# Machine-learning estimates for materials that may not exist

ML-r2SCAN+rVV10 gives the Os(10-10)–1L-MoSi2N4 interface a W_ad (unrelaxed) of 0.54 J m-2.
ML-r2SCAN+rVV10 predicts that CuZn(110) on rock salt-type KCl(001) (remark: this method failed a lab check) has an interfacial work of separation of 0.29 J m-2.
ML-r2SCAN+U gives Cr2P3O10 (space group P21/m, no. 11) a formation enthalpy of -2.43 eV/atom.
ML-r²SCAN predicts that the (0001) surface plane of Fe3Sn2S2 (space group R-3m, no. 166) has a work function of 4.77 eV.
ML-r²SCAN gives TiNi6Si (space group Fm-3m) a bulk modulus B_0 of 228 GPa.
ML-r2SCAN+rVV10 predicts that the HfSiS–1L-phosphorene interface has a W_ad (unrelaxed) of 0.31 J m-2.
an ML model of a learned potential predicts that non-crystalline Ge16Te22Se62 has a specific mass of 4.45 g/cc.
ML-HSE06 gives a Mg vacancy defect in ordered Mg0.125Cd0.875O (space group P3m1, no. 156) (remark: further charges may be stable) a (+/0) defect level above the top of the valence band of 0.83 eV.
ML-HSE06 gives C on the Sb site in Cs3Al2In2Sb5 (space group P21, no. 4) (remark: further charges may be stable) a (0/-) defect level above the top of the valence band of 0.17 eV.
ML-r²SCAN predicts that IrO2 on BP(001) has a specific interface energy γ_i of -1.99 J m-2.
ML-r²SCAN gives Pr10P6Se3S3 (space group P2, no. 3) (remark: without LO-TO splitting) a highest Γ-point phonon frequency of 313 cm⁻¹.
ML-r²SCAN predicts that non-crystalline (SiO2)0.895(Sc2O3)0.105 (remark: a learned potential made the glass) has an E_form of -3.03 eV/atom.